At the ML-DFT (r2SCAN) level, the (20-1) surface of Na2S2O7 (C2/c) shows an ionization potential of 7.77 eV. At the ML-r2SCAN+rVV10 with HSE06 band edges level, the Ag(100)/1L GeS junction (remark: this method failed a lab check) shows an electron barrier of 0.78 eV. According to ML-r2SCAN+rVV10, a RbSmO$_{2}$(0001)/Ag$_{2}$SO$_{4}$(111) junction (remark: this method failed a lab check) has a work of separation of 0.87 J/m². According to ML-DFT (r2SCAN), Sr/Rh site exchange in Rh$_{2}$SrO$_{2}$ (I4/mmm, No. 139) (charge: 0) has an energy to exchange two nearby atoms of 4.71 eV. According to ML-DFT (r2SCAN), Mn$_{2}$Si$_{10}$NiAg (R3m, No. 160) has an estimated band gap of 0.00 eV. At the ML-DFT (r2SCAN) level, LiHgVO4 (Cmcm) shows an electronic permittivity by r2SCAN of 4.36. At the ML-DFT (r2SCAN) level, largely disordered ScFe on amorphous Al2O3 (remark: a learned potential made the glass; this method failed a lab check) shows an effective work function of 3.37 eV. At the ML-r2SCAN with HSE06 band edges level, H$_{\mathrm{i}}$ in barium hexafluorostannate (R-3, No. 148) (optimal growth conditions for forming the defect) (remark: further charges may be stable) shows a formation energy with Fermi level in mid gap of 0.15 eV. At the ML-r2SCAN, quasi-harmonic to first order level, CuNb$_{2}$Zr$_{11}$N$_{5}$ (R-3m, No. 166) shows a mean linear thermal expansion at 300 K by r2SCAN of 6.7 10⁻⁶/K. At the ML-r2SCAN+rVV10 level, Si2ZnBi (I-42d) shows a formation energy of 0.25 eV per atom. At the ML-hybrid DFT (HSE06) level, Lu$_{4}$Ag$_{3}$Na$_{3}$S$_{9}$ (Cm, No. 8) shows an electronic permittivity of 5.29. At the ML-r2SCAN+rVV10 with HSE06 band edges level, a TiRu(100) contact on rhombohedral InSe(0001), lattice match 2 (remark: this method failed a lab check) shows an electron barrier of 0.60 eV. At the ML-r2SCAN+D3 level, amorphous Ge16Te44Se40 (remark: a learned potential made the glass) shows a formation energy of -0.01 eV/atom. According to ML-hybrid DFT (HSE06), NiZn$_{3}$Sb$_{3}$P$_{5}$ (R3m, No. 160) has an estimated band gap of 0.00 eV. At the ML-r2SCAN+rVV10 level, thulium cobaltite (Pnma, No. 62) shows a mean electron effective mass of 1.45 electron masses. According to ML-r2SCAN+rVV10, Bi$_{2}$Co$_{4}$ScY (P-4, No. 81) has an estimated band gap of 0.00 eV.